Machine-learning estimates, not calculations

crystal; symmetry; system; functional; remark; result
diamond (C); -; Mg_C-Cl_i associate; ML-HSE06; shallow levels aren't counted; charge-state transition level (+/0) referenced to the VBM 1.97 eV
α-quartz O2Si; -; Be_Si-S_O associate; ML-HSE06; -; association energy for Be_Si (q = -2) + S_O (q = 0) → (Be_Si–S_O) (q = -2) (energy released on pairing) 0.7 eV
m-HfO2; -; V_Hf-Cu_i associate; ML-estimated HSE06; -; association energy for n-type limit, EF = Ec (energy released on pairing) 1.54 eV
3C-CSi; -; Bi_Si-Na_C associate; estimated HSE06; shallow levels aren't counted; charge-state transition level (2+/+) referenced to the VBM 0.64 eV
β-Ga2O3; -; Ag interstitial migration, +2 charge state; ML-r2SCAN; -; migration barrier 0.3 eV
monoclinic ZrO2; P21/c; N on O's site next to interstitial vanadium (V, which isn't a vacancy); ML-estimated HSE06; -; association energy for neutral pair from neutral constituents (energy released on pairing) 3.19 eV
θ-Al2O3; -; W interstitial migration, +1 charge state; ML-r2SCAN; -; migration barrier 0.84 eV
diamond cubic Si; Fd-3m; Be_Si-O_Si associate; ML-estimated HSE06; -; association energy for n-type limit, EF = Ec (energy released on pairing) 1.2 eV